Rough figures, taken from calculations and perturbed at random

Calculations on a nearest-neighbor In_Hf–S_O pair in monoclinic HfO₂ with approximate HSE (remark: a level of In_Hf–S_O may be missing) yield a binding energy (positive if they attract) (Fermi level at mid-gap) of 0.77 eV.